ML-r2SCAN+rVV10 predicts that Al2S2Se2Sr (Cccm) has a hole mass of 1.0 m_e.
ML-DFT (r2SCAN) gives Ba2In6Pd3Pt(100) (P21/m) a work function of 3.6 eV.
ML-DFT (r2SCAN) gives the Nb impurity in Ni at T = 400 K a free energy of segregation to grain boundaries of -0.6 eV.
ML-DFT (r2SCAN) gives YZrNbN3 (P21/m) a mean linear thermal expansion at 300 K of 7 ppm/K.
ML-DFT (r2SCAN) predicts that La2MoSiO8 (I-4) has a static dielectric constant of 16.
ML-DFT (r2SCAN) gives amorphous BaSi (atomic ratio Ba:Si = 79:21) (remark: a learned potential made the glass) a formation energy of -0.2 eV/atom.
ML-r2SCAN with hybrid band edges predicts that a 4H-SiC channel with an amorphous Ge0.6B0.4O1.8 dielectric (remark: a learned potential made the glass; this method failed a lab check) has an electron barrier of 1.1 eV.
ML-r2SCAN+rVV10 predicts that MoSi2 (001)/BaZnF4 (110), lattice match 2 (remark: this method failed a lab check) has a work of separation of 1.0 J/m².